The (100) surface of Zn3SSe2 [I-4m2] was studied in ML-r2SCAN+rVV10, where its E_surf equals 0.59 J m-2.

Within ML-r2SCAN+rVV10 with HSE06 band edges, a B1 LiF(100)/rhombohedral KPrO2(0001) heterostructure (remark: 4f levels left out) is found to have a valence band lineup (LiF measured from KPrO2) of -6.75 eV.

CuGa6(PO4)4(OH)8·4H2O [P-1, #2] was studied in ML-DFT-HSE06, where its estimated VBM–CBM gap equals 4.48 eV.

Within ML-PBEsol+U, LiAgRe2O8 [I-4, #82] (remark: without LO-TO splitting) is found to have a highest optical phonon frequency at Γ of 972 1/cm.